formula	symmetry	case	method	result
Ba2ZnGaN	P21/m	(011) surface plane	ML-r2SCAN meta-GGA	OH adsorption energy (r2SCAN) -1.8 eV
BaPb2Se3	C2/m	(20-1) surface plane	an ML model of the study of adsorption in HSE06+D4 (starting from r²SCAN's structures)	HSE06-D4 adsorption energy of OH 1.0 eV
Al2Hf3Co3Ru8	Pm-3m	(110) surface plane	ML-r2SCAN meta-GGA	CH3 adsorption energy (r2SCAN) 0.0 eV
Y11Ir4	P42/mnm	(001) surface plane	an ML model of the study of adsorption in HSE06+D4 (starting from r²SCAN's structures)	H adsorption energy (HSE06+D4) -1.1 eV
Mg4Ce6Nb6Ge2C9	C2/m	(001) surface plane	an ML model of the study of adsorption in HSE06+D4 (starting from r²SCAN's structures)	O adsorption energy (HSE06+D4) -1.9 eV
Mn9Al4Mo3	Fm-3m	(111) surface plane	ML-RPBE	CH3 adsorption energy using the revised PBE functional of Hammer, Hansen and Nørskov 0.3 eV
BaCu3O4	Cmmm	(001) surface plane	an ML model of the study of adsorption in HSE06+D4 (starting from r²SCAN's structures)	H adsorption energy (HSE06+D4) -0.4 eV
Pt3Zr2	Fdd2	(111) surface plane	an ML model of the study of adsorption in HSE06+D4 (starting from r²SCAN's structures)	H adsorption energy (HSE06+D4) -0.8 eV
Zr27O11	P321	(0001) surface plane	ML-RPBE	H adsorption energy (RPBE) -1.0 eV
Ag3Si2	R-3m	(11-20) surface plane	an ML model of the study of adsorption in HSE06+D4 (starting from r²SCAN's structures)	HSE06-D4 adsorption energy of COOH -0.9 eV
Fe2CoMn4	I4/mmm	(110) surface plane	ML-RPBE	CO adsorption energy using the revised PBE functional of Hammer, Hansen and Nørskov -1.7 eV
In2Cu3	I4/mmm	(110) surface plane	ML-RPBE	H adsorption energy (RPBE) 0.1 eV
Sc4Ni3Ga	Im-3m	(110) surface plane	an ML model of the study of adsorption in HSE06+D4 (starting from r²SCAN's structures)	H adsorption energy (HSE06+D4) -1.1 eV
Ti15MnFe5Rh33	P4mm	(114) surface	an ML model of the study of adsorption in HSE06 (starting from r²SCAN's structures)	DFT-HSE06 adsorption energy of atomic hydrogen -0.9 eV
CdIn35Bi35O	Pm	(001) surface plane	an ML model of the study of adsorption in HSE06+D4 (starting from r²SCAN's structures)	H adsorption energy (HSE06+D4) -0.6 eV
Na2SrGeS4	R3c	(11-20) surface plane	ML-r2SCAN meta-GGA	CO adsorption energy (r2SCAN) -0.4 eV
Ba4ZnGaCuSe6S	C2221	(100) surface plane	an ML model of the study of adsorption in HSE06 (starting from r²SCAN+rVV10's structures)	DFT-HSE06 adsorption energy of atomic oxygen 1.2 eV
Sc5Sn3	P63/mcm	(10-10) surface	an ML model of the study of adsorption in HSE06 (starting from r²SCAN+rVV10's structures)	DFT-HSE06 adsorption energy of atomic oxygen -3.6 eV
La2Ga3Al	Fmmm	(001) surface	ML-RPBE	H adsorption energy (RPBE) -0.4 eV
Ba5AlGe7	I-43d	(110) surface plane	ML-r2SCAN meta-GGA	OH adsorption energy (r2SCAN) -1.9 eV
CdGa2SeS3	P1	(010) surface plane	an ML model of the study of adsorption in HSE06+D4 (starting from r²SCAN's structures)	HSE06-D4 adsorption energy of CO -0.4 eV
TbY2N4	I4/mmm	(110) surface plane	ML-r2SCAN meta-GGA	meta-GGA (r2SCAN) adsorption energy for *H -1.4 eV
ScSnSb	F-43m	(111) surface plane	ML-RPBE	O adsorption energy (RPBE) -1.0 eV
Ca2Fe2O7	Fd-3m	(110) surface plane	ML-RPBE	H adsorption energy (RPBE) -2.0 eV
Gd2Al	I4/mmm	(001) surface plane	ML-RPBE	OH adsorption energy using the revised PBE functional of Hammer, Hansen and Nørskov -1.9 eV
Nb6Ru7	R-3m	(0001) surface plane	ML-RPBE	CO adsorption energy using the revised PBE functional of Hammer, Hansen and Nørskov -2.0 eV
CuBeInSe3	Cm	(010) surface plane	ML-RPBE	S adsorption energy (RPBE) 0.4 eV
W5Re4Ni	P4/mmm	(100) surface	an ML model of the study of adsorption in HSE06 (starting from r²SCAN's structures)	DFT-HSE06 adsorption energy of atomic nitrogen -2.1 eV
RhCu6Al3	P21/m	(100) surface plane	ML-RPBE	CO adsorption energy using the revised PBE functional of Hammer, Hansen and Nørskov -1.0 eV
Pt3BiSbBr2	C2/m	(001) surface plane	ML-RPBE	OH adsorption energy using the revised PBE functional of Hammer, Hansen and Nørskov 1.1 eV
Y2Ga2Al	P4/mbm	(201) surface plane	ML-RPBE	N adsorption energy (RPBE) -1.3 eV
Fe2Pt	I41/amd	(001) surface	an ML model of the study of adsorption in HSE06+D4 (starting from r²SCAN's structures)	O adsorption energy (HSE06+D4) -0.1 eV